{"compound": "lithium magnesium silicide (Li3MgSi4)", "space_group": "C2", "system": "(100) surface", "method": "ML-DFT (r2SCAN)", "work function [eV]": 3.66}